Surrogate-model predictions

1. face-centered cubic Pt(110) on tetragonal BaO2(001): ML-predicted r²SCAN+rVV10 (remark: this method failed a lab check: work of separation) ideal work of separation 1.09 J m⁻²
2. tetragonal Mn2Au(001) on cubic RbF(100): ML-predicted r²SCAN+rVV10 (remark: this method failed a lab check: work of separation) ideal work of separation 0.44 J m⁻²
3. Cu(001) coating on LaPO4(010) (monazite type): ML-predicted r²SCAN+rVV10 (remark: this method failed a lab check: a work of adhesion's change between two substrates) ideal work of separation 0.67 J m⁻²
4. Fm-3m NbC(100) on R-3c Ni3C(10-14): ML-predicted r²SCAN+rVV10 ideal work of separation 3.43 J m⁻²
5. Pm-3m ScPt3(110) on P42/mnm GeO2(101): ML-predicted r²SCAN+rVV10 (remark: this method failed a lab check: work of separation) ideal work of separation 2.35 J m⁻²
6. orthorhombic BiInO3(100) on orthorhombic SrZrO3(001): ML-predicted r²SCAN+rVV10 ideal work of separation 2.56 J m⁻²
7. orthorhombic ScGe(001) on t-HfO2(001): ML-predicted r²SCAN+rVV10 (remark: this method failed a lab check: work of separation) ideal work of separation 1.55 J m⁻²
8. cubic Nb3Pt(110) on hexagonal MoC(11-20): ML-predicted r²SCAN+rVV10 ideal work of separation 4.8 J m⁻²
9. hexagonal WSe2(0001) on rhombohedral BaGeF6(01-12): ML-predicted r²SCAN+rVV10 ideal work of separation 0.2 J m⁻²
10. orthorhombic Nb2B3(010) on orthorhombic ZnAs(010): ML-predicted r²SCAN+rVV10 (remark: this method failed a lab check: work of separation) ideal work of separation 2.45 J m⁻²
11. P42/mnm RuO2(101) on Fm-3m PtIn2(111): ML-predicted r²SCAN+rVV10 ideal work of separation 1.23 J m⁻²
12. orthorhombic Ta5B6(010) on hexagonal MoP(0001): ML-predicted r²SCAN+rVV10 ideal work of separation 6.57 J m⁻²
13. Cmcm BaPd(010) on R-3m Sb2Te3(0001): ML-predicted r²SCAN+rVV10 (remark: this method failed a lab check: work of separation) ideal work of separation 1.1 J m⁻²
14. Pm-3m HoTl(111) on Pbcn W2C(010): ML-predicted r²SCAN+rVV10 ideal work of separation 3.74 J m⁻²
15. L12 TmIn3(110) on B1 NaI(110): ML-predicted r²SCAN+rVV10 (remark: this method failed a lab check: work of separation) ideal work of separation 0.82 J m⁻²
16. Ni(001) coating on CoSi(001) (FeSi type): ML-predicted r²SCAN+rVV10 (remark: this method has passed no lab check, and failed one on pairs that react) ideal work of separation 4.12 J m⁻²